formula, space group, method, imaginary part of the relative permittivity at 633 nm
Hf₃MnC₄, R3̄m, ML-DFT (r2SCAN), 15.7
Zr₂Pd₂AgAuIn₂, P4̄m2, ML-DFT (r2SCAN), 12.7
Y₄GeIn₂, R3̄m, ML-DFT (r2SCAN), 15.9
BaMg₂CuN, I4mm, ML-DFT (r2SCAN), 8.4
Sr₂GaAl₃, R3̄m, ML-DFT (r2SCAN), 15.0
YFeSb₂, R3̄m, ML-r²SCAN+rVV10, 15.3
Sr4GaCa4, P42/nmc, ML-r²SCAN+rVV10, 6.1
La₂Co₇Cl₃, P6/mmm, ML-DFT (r2SCAN), 16.8
Zr₁₇Al₂Pd₁₆Au₃, Pm3̄m, ML-DFT (r2SCAN), 11.0
Ti₄Zn₄IrRh₄Au₃, Cmmm, ML-DFT (r2SCAN), 27.0
IrPt4Zn5, P4/mmm, ML-DFT (r2SCAN), 15.8
BiTeAs, Cm, ML-r²SCAN+rVV10, 34.0
Ru2HfSi, P4/mmm, ML-DFT (r2SCAN), 17.6
Ba6Zn13Cu11Au, P-421m, ML-DFT (r2SCAN), 14.3
BaAl₃In₂Ag₁₀, Pm3̄m, ML-DFT (r2SCAN), 17.4
Y₆SnGe₂Se₃, C2/m, ML-DFT (r2SCAN), 10.4
Sr₇Mg₂Bi₈Pt₂, I4/mmm, ML-r²SCAN+rVV10, 8.3
Sc2Au3Zn, Cmmm, ML-DFT (r2SCAN), 11.9
SrCa₈Rh₂, C2/m, ML-DFT (r2SCAN), 8.0
LaYGe₂, Amm2, ML-DFT (r2SCAN), 14.1
SrTi8Mn2GaFe2, I4/mmm, ML-DFT (r2SCAN), 23.5
PdP₂, Pa3̄, ML-DFT (r2SCAN), 26.7
Ti₄Nb₄Mo, I4/mmm, ML-DFT (r2SCAN), 21.4
Mg₂Fe₃Rh₃Au₄, Cm, ML-DFT (r2SCAN), 23.3
Zr₃Pa₂IrAl₃, P6̄2m, ML-DFT (r2SCAN), 25.2
AlMoZn₂, P4/mmm, ML-DFT (r2SCAN), 14.4
SrZnSb₂, Cmcm, ML-r²SCAN+rVV10, 7.9
Ba3Zn2HgSb6, I4/mmm, ML-r²SCAN+rVV10, 7.0
PdPt₂Se₄, Imma, ML-DFT (r2SCAN), 21.0
In₈Cs₂Ga, Imm2, ML-DFT (r2SCAN), 25.1
Ta3Mn2MoP6, P2/m, ML-DFT (r2SCAN), 20.6
Ca₈Nb₃VAs₂₄, P4̄m2, ML-DFT (r2SCAN), 15.2